Estimates for ideal, clean interfaces

{"formula": "nickel diantimonide (010) with a ZrW2(110) overlayer", "xc": "ML-predicted r²SCAN+rVV10", "work of separation [J/m²]": 3.64}
{"formula": "ZrRh3(100) with a Ti2AlN(0001) overlayer", "xc": "ML-predicted r²SCAN+rVV10", "work of separation [J/m²]": 5.82}